- Si13H11Cl2N2Sb (space group P2_1/m, monoclinic): ML-r2SCAN+rVV10 shifted to the HSE06 gap predicted absorption threshold measured from the band-gap energy 0.146 eV
- TiIrPt2 (space group P4/mmm): ML-DFT-r2SCAN colour parameter L* 84.0
- InSb (space group P63mc), Sn on Sb's site, in the growth that favours it most: ML-r2SCAN+rVV10 with HSE06 band edges (remark: further charges may be stable) formation energy E_f of the defect with charge 0 for a Fermi level at the top of the valence band 0.56 eV
- CsKFe2Br4Cl4 (space group P-1, triclinic): ML-r2SCAN+U+rVV10 energy offset of the next same-spin conduction band 0.01 eV